Estimated by a model fitted to DFT

Within ML-r2SCAN+rVV10, a Cu3Al(001) [Pmmn]/W(110) [Pm-3n] junction is found to have a work of separation of 4.08 J/m².

Within ML-r2SCAN+rVV10, Fm-3m Al(111) on Pnma HfSi(001) is found to have a work of separation of 2.15 J/m².